These calculated values have been blurred a little, so none is exact

Compound	Symmetry	Case	Functional	Remark	Migration barrier (within the (0 1 0) plane) [eV]
HfO2	Pca21	In migration by the vacancy mechanism, polar orthorhombic, on Hf's site, paired with a vacancy of Hf, charge -5	approximate r2SCAN	The guest and the vacancy have formal charges of one sign, so they may repel, and be kept together only by the definition; The r2SCAN search in 96 sites also met a path whose top is at only about 2.2 eV	2.28